{"compound": "junction between KTa₀.₅Nb₀.₅O₃ and KNbO₃ on NdScO₃(001)", "method": "an ML model of a dielectric-dependent hybrid+SOC", "remark": "this method failed a lab check", "conduction band step from KTa₀.₅Nb₀.₅O₃ to KNbO₃ [eV]": -0.29}
{"compound": "junction between NaTa₀.₂₅Nb₀.₇₅O₃ and SrTi₀.₇₅Ge₀.₂₅O₃ on K₀.₅Ag₀.₅NbO₃(001)", "method": "an ML model of a dielectric-dependent hybrid+SOC", "remark": "this method failed a lab check", "conduction band step from NaTa₀.₂₅Nb₀.₇₅O₃ to SrTi₀.₇₅Ge₀.₂₅O₃ [eV]": 0.39}
{"compound": "β-Al1.25In0.5Ga0.25O3/β-Al1.5Ga0.5O3 on β-Al0.25Ga1.75O3(−201)", "method": "an ML model of a dielectric-dependent hybrid+SOC", "remark": "this method failed a lab check", "conduction band step from β-Al₁.₂₅In₀.₅Ga₀.₂₅O₃ to β-Al₁.₅Ga₀.₅O₃ [eV]": 0.64}
{"compound": "junction between β-Al₀.₇₅Ga₁.₂₅O₃ and β-Al₀.₂₅In₀.₂₅Ga₁.₅O₃ on β-In₀.₅Ga₁.₅O₃(001)", "method": "an ML model of a dielectric-dependent hybrid+SOC", "remark": "this method failed a lab check", "conduction band step from β-Al₀.₇₅Ga₁.₂₅O₃ to β-Al₀.₂₅In₀.₂₅Ga₁.₅O₃ [eV]": -0.52}